Predictions of a model fitted to DFT for possibly hypothetical materials.

When Rb$_5$Na$_5$Li$_2$Br$_{12}$ (space group C2/m, monoclinic) is calculated with ML-r2SCAN + spin-orbit coupling, the spin-splitting coefficient α$_{CB}$ is 0.0000 eV Å.